Estimates for ideal, clean interfaces

## fcc Co(111) on a cubic SnF$_{3}$(110) substrate
ML-estimated r2SCAN+rVV10 results
remark: this method failed a lab check: work of separation
work of separation: 1.07 J/m²

## hexagonal ZrNi$_{3}$(10$\bar{1}$0) on a corundum-type Mg$_{4}$Nb$_{2}$O$_{9}$(0001) substrate
ML-estimated r2SCAN+rVV10 results
remark: this method failed a lab check: work of separation
work of separation: 1.78 J/m²

## cubic Cu$_{3}$TaS$_{4}$(100) on an orthorhombic SrBi$_{2}$Ta$_{2}$O$_{9}$(100) substrate
ML-estimated r2SCAN+rVV10 results
work of separation: 0.74 J/m²

## hexagonal ZrB$_{2}$(0001) on a hexagonal CdSe(0001)A substrate
ML-estimated r2SCAN+rVV10 results
remark: this method failed a lab check: work of separation
work of separation: 2.92 J/m²

## hexagonal YGa$_{2}$(10$\bar{1}$1) on an orthorhombic ZrGeTe$_{4}$(010) substrate
ML-estimated r2SCAN+rVV10 results
remark: this method failed a lab check: work of separation
work of separation: 0.9 J/m²

## orthorhombic TaVO$_{5}$(100) on a rhombohedral MgAl$_{2}$Se$_{4}$(0001) substrate
ML-estimated r2SCAN+rVV10 results
work of separation: 0.14 J/m²

## Ru(0001)–ZrSi$_{2}$(001) interface
ML-estimated r2SCAN+rVV10 results
remark: this method has passed no lab check, and failed one on pairs that react
work of separation: 4.27 J/m²

## P4/nmm TaMoN(001) on F-43m ZnS(110)
ML-estimated r2SCAN+rVV10 results
remark: this method failed a lab check: work of separation
work of separation: 0.71 J/m²

## hexagonal Co(10$\bar{1}$0) on a hexagonal LaGa$_{2}$(10$\bar{1}$2) substrate
ML-estimated r2SCAN+rVV10 results
work of separation: 2.73 J/m²

## fcc Pt(111) on a tetragonal Sr$_{2}$Nb$_{5}$O$_{9}$(001) substrate
ML-estimated r2SCAN+rVV10 results
work of separation: 2.21 J/m²

## bcc Na(100) on an orthorhombic VB(111) substrate
ML-estimated r2SCAN+rVV10 results
work of separation: 1.23 J/m²

## cubic Nb$_{3}$Ge(100) on a tetragonal SmSF(001) substrate
ML-estimated r2SCAN+rVV10 results
remark: this method failed a lab check: work of separation
work of separation: 2.02 J/m²

## body-centered tetragonal In(101) on an orthorhombic Mo$_{2}$C(010) substrate
ML-estimated r2SCAN+rVV10 results
work of separation: 2.64 J/m²

## Cmcm KCuO2(010) on Fm-3m Na2O(111)
ML-estimated r2SCAN+rVV10 results
work of separation: 0.53 J/m²

## CsCl-type TmTl(110) on a cubic TbNiSb(100) substrate
ML-estimated r2SCAN+rVV10 results
remark: this method failed a lab check: work of separation
work of separation: 1.97 J/m²

## P63/mmc InSe(0001) on P6322 BaAl2O4(0001)
ML-estimated r2SCAN+rVV10 results
work of separation: 0.28 J/m²

## hexagonal PtSn(10$\bar{1}$0) on a trigonal CaMg$_{2}$N$_{2}$(10$\bar{1}$1) substrate
ML-estimated r2SCAN+rVV10 results
remark: this method failed a lab check: work of separation
work of separation: 1.46 J/m²

## cubic AlSb(111)B on a rhombohedral B(10$\bar{1}$1) substrate
ML-estimated r2SCAN+rVV10 results
work of separation: 1.99 J/m²

## orthorhombic NiSi(111) on a cubic antiperovskite K$_{3}$AuO(110) substrate
ML-estimated r2SCAN+rVV10 results
remark: this method failed a lab check: work of separation
work of separation: 0.87 J/m²

## V(110)–ZrSiO$_{4}$(101) interface
ML-estimated r2SCAN+rVV10 results
remark: this method failed a lab check: a work of adhesion's change between two substrates
work of separation: 1.97 J/m²

## cubic LaTe(100) on a triclinic Fe$_{3}$Al$_{2}$Si$_{3}$(001) substrate
ML-estimated r2SCAN+rVV10 results
remark: this method failed a lab check: work of separation
work of separation: 1.92 J/m²

## Re(0001) on Li2SiO3(100) (lithium metasilicate structure)
ML-estimated r2SCAN+rVV10 results
remark: this method failed a lab check: a work of adhesion's change between two substrates
work of separation: 0.53 J/m²

## rock-salt SrPo(100) on a cubic CaF$_{2}$(111) substrate
ML-estimated r2SCAN+rVV10 results
work of separation: 0.32 J/m²

## Na(110)–bixbyite-structured In$_{2}$O$_{3}$(110) interface
ML-estimated r2SCAN+rVV10 results
remark: this method failed a lab check: a work of adhesion's change between two substrates
work of separation: 1.67 J/m²

## orthorhombic Sb$_{2}$S$_{3}$(101) on a cubic CsPbCl$_{3}$(100) substrate
ML-estimated r2SCAN+rVV10 results
work of separation: 0.33 J/m²

## L12 NbRh$_{3}$(100) on a cubic TbHg(111) substrate
ML-estimated r2SCAN+rVV10 results
work of separation: 3.59 J/m²

## P21/c Pd7Se2(10-1) on P42/mnm MoO2(001)
ML-estimated r2SCAN+rVV10 results
work of separation: 1.62 J/m²

## B2 PrMg(100) on a tetragonal Ta$_{2}$B(001) substrate
ML-estimated r2SCAN+rVV10 results
work of separation: 3.16 J/m²

## P63mc CdSe(10-10) on I4/mmm Rb2HgO2(110)
ML-estimated r2SCAN+rVV10 results
work of separation: 0.46 J/m²

## tetragonal InGaAs$_{2}$(100) [zincblende (110)] on a tetragonal ZnSnP$_{2}$(110) substrate
ML-estimated r2SCAN+rVV10 results
work of separation: 1.74 J/m²

## anti-ThCr2Si2-type La$_{2}$BiO$_{2}$(103) on a hexagonal Ru(0001) substrate
ML-estimated r2SCAN+rVV10 results
work of separation: 2.11 J/m²

## TiAl(101)–TaSi$_{2}$(10$\bar{1}$1) interface
ML-estimated r2SCAN+rVV10 results
remark: this method has passed no lab check, and failed one on pairs that react
work of separation: 3.38 J/m²